Estimates for ideal, clean interfaces

ML-predicted r²SCAN+rVV10 predicts that cubic TiRu(110) on a tetragonal Pd4S(001) substrate has a work of separation (WoS) of 4.47 J/m^2.
ML-predicted r²SCAN+rVV10 predicts that CsCl-type ThTe(111) on a CsCl-type SmRh(111) substrate has a work of separation (WoS) of 2.93 J/m^2.
ML-predicted r²SCAN+rVV10 gives Cr(110) on RhSi(001) (remark: this method has passed no lab check, and failed one on pairs that react) an interfacial cleavage energy of 3.84 J/m^2.
ML-predicted r²SCAN+rVV10 gives Pm-3m NdHg(110) on P-6m2 NbN(10-11) a work of separation (WoS) of 2.72 J/m^2.
ML-predicted r²SCAN+rVV10 predicts that Pnma IrSi(010) on P6/mmm ThIr5(10-10) has a work of separation (WoS) of 3.85 J/m^2.
ML-predicted r²SCAN+rVV10 gives cubic LiZn(111) on a cubic PbSe(100) substrate (remark: this method failed a lab check: work of separation) a work of separation (WoS) of 0.95 J/m^2.
ML-predicted r²SCAN+rVV10 gives trigonal Ge2Sb2Te5(0001) on a GaSe(0001) (P63/mmc) substrate a work of separation (WoS) of 0.21 J/m^2.
ML-predicted r²SCAN+rVV10 predicts that orthorhombic CaSO4(001) on a rhombohedral AlF3(10-14) substrate has a work of separation (WoS) of 0.89 J/m^2.
ML-predicted r²SCAN+rVV10 predicts that CuAu(101) on Nb2C(0001) (remark: this method has passed no lab check, and failed one on pairs that react) has an interfacial cleavage energy of 3.97 J/m^2.
ML-predicted r²SCAN+rVV10 gives hexagonal LiPd(0001) on an orthorhombic MgSiN2(100) substrate (remark: this method failed a lab check: work of separation) a work of separation (WoS) of 1.96 J/m^2.
ML-predicted r²SCAN+rVV10 predicts that hexagonal Nb2GaC(0001) on a hexagonal Sc5Si3(0001) substrate has a work of separation (WoS) of 4.22 J/m^2.
ML-predicted r²SCAN+rVV10 predicts that Fm-3m Co(100) on P6/mmm YSi2(10-10) has a work of separation (WoS) of 3.77 J/m^2.
ML-predicted r²SCAN+rVV10 gives Cu3Au(111) on AlN(10−10) (remark: this method failed its lab check) an interfacial cleavage energy of 2 J/m^2.
ML-predicted r²SCAN+rVV10 gives orthorhombic TiGe2(010) on a trigonal MgAl2C2(0001) substrate (remark: this method failed a lab check: work of separation) a work of separation (WoS) of 1.23 J/m^2.
ML-predicted r²SCAN+rVV10 predicts that tetragonal Nb3B2(110) on a WC-type MoP(0001) substrate has a work of separation (WoS) of 5.63 J/m^2.
ML-predicted r²SCAN+rVV10 predicts that P63mc MoN(11-20) on Fm-3m Ba2MgWO6(111) (remark: this method failed a lab check: work of separation) has a work of separation (WoS) of 2.06 J/m^2.
ML-predicted r²SCAN+rVV10 predicts that R-3m LiPb(01-12) on P6/mmm NbAu2(10-11) has a work of separation (WoS) of 1.98 J/m^2.
ML-predicted r²SCAN+rVV10 gives bcc W(110) on a monoclinic XeF3(11-1) substrate (remark: this method failed a lab check: work of separation) a work of separation (WoS) of 5.06 J/m^2.
ML-predicted r²SCAN+rVV10 gives rhombohedral PtTe(0001) on an orthorhombic CoB(001) substrate a work of separation (WoS) of 1.64 J/m^2.
ML-predicted r²SCAN+rVV10 gives rhombohedral Sb2Te3(0001) on a hexagonal Si3N4(0001) substrate a work of separation (WoS) of 1.02 J/m^2.
ML-predicted r²SCAN+rVV10 gives tetragonal Nb4N5(001) on a tetragonal HgCdTe2(100) [zincblende (110)] substrate (remark: this method failed a lab check: work of separation) a work of separation (WoS) of 0.67 J/m^2.
ML-predicted r²SCAN+rVV10 predicts that AuCu3-type TmIn3(111) on a TaN(10-11) (P-6m2) substrate has a work of separation (WoS) of 3.1 J/m^2.
ML-predicted r²SCAN+rVV10 predicts that Fm-3m Au(111) on P4/mbm Hf3Si2(100) has a work of separation (WoS) of 3.61 J/m^2.
ML-predicted r²SCAN+rVV10 gives perovskite YScO3(100) on a cubic Gd2O3(110) substrate a work of separation (WoS) of 1.89 J/m^2.